Cs<sub>3</sub>Na<sub>2</sub>PuBr<sub>9</sub> in P-3m1 by ML-r²SCAN+rVV10 → hole mass 3.06 m_e
H2ZnSnS4 in I-42m by ML-r²SCAN+rVV10, averaged at 300 K → mean hole mass 1.08 mₑ
Mg<sub>2</sub>RuH<sub>4</sub> in Cmcm by ML-DFT (r2SCAN) → hole mass 0.93 m_e
CsRbCd<sub>2</sub>Cl<sub>4</sub>F<sub>2</sub> in P-1 by ML-r²SCAN+rVV10 → hole mass 3.8 m_e
H<sub>11</sub>C<sub>4</sub>N<sub>5</sub>O<sub>5</sub> in P-1 by ML-r²SCAN+rVV10 → hole mass 11.1 m_e
FeSnGeAs in Cc by ML-r²SCAN+rVV10 → hole mass 0.77 m_e
KAgY2Cl8 in P31m by ML-DFT (r2SCAN) → hole mass 11.0 m_e
Ba<sub>2</sub>GdSbO<sub>6</sub> in R-3 by ML-r²SCAN+U → hole mass 2.49 m_e
Mn<sub>5</sub>TiO<sub>12</sub> in Pc by ML-r²SCAN+U+rVV10 → hole mass 7.3 m_e
monoclinic CeGe₂F₈ in C2/m, No. 12 by ML-r²SCAN+rVV10 → hole mass 2.80 m_e
Bi<sub>2</sub>NbO<sub>5</sub>Cl in P-1 by an ML model of a calculation of effective masses (r²SCAN on HSE06's structure, without spin-orbit coupling) → mean hole mass 2.26 mₑ
Bi2Te2O in R-3m by ML-HSE06 + SOC → hole mass 0.255 m_e
Mg<sub>3</sub>(VO<sub>4</sub>)<sub>2</sub> in C2/c by ML-DFT (r2SCAN) → hole mass 5.4 m_e
Ge<sub>2</sub>H<sub>20</sub>C<sub>18</sub>Se<sub>3</sub>S<sub>2</sub>O<sub>9</sub> in C2 by ML-r²SCAN+rVV10 → hole mass 6.8 m_e
Pr<sub>3</sub>H<sub>3</sub>SeS<sub>2</sub>O<sub>15</sub> in R-3m by ML-DFT (r2SCAN) → hole mass 7.0 m_e
Y<sub>2</sub>HfGeTe<sub>6</sub> in C2/m by ML-r²SCAN+rVV10, without spin-orbit coupling, averaged at 300 K, over all directions → mean hole mass 0.47 mₑ
Ca<sub>2</sub>GeB<sub>2</sub>O<sub>7</sub> in P-42<sub>1</sub>m by ML-DFT (r2SCAN) → hole mass 7.7 m_e
C16H12Br3RhO3 in P-1 by ML-r²SCAN+rVV10 → hole mass 8.7 m_e
Be<sub>4</sub>Te<sub>3</sub>O in Pmm2 by ML-r²SCAN+rVV10 → hole mass 0.39 m_e
Ag6SiO4(WO4) in I41/amd by ML-HSE06 + SOC → hole mass 1.50 m_e
Rb<sub>2</sub>GeSbS<sub>4</sub>I in P2<sub>1</sub> by ML-r²SCAN+rVV10 → hole mass 2.26 m_e
KSc(TiO3)2 in C2/c by ML-DFT (r2SCAN) → hole mass 4.0 m_e
ordered Sn<sub>0.25</sub>Ge<sub>0.75</sub>F<sub>4</sub> in P-1 by ML-DFT (r2SCAN) → hole mass 19.2 m_e
SnP<sub>2</sub>O<sub>6</sub>F<sub>2</sub> in P-3 by ML-r²SCAN+rVV10 → hole mass 4.9 m_e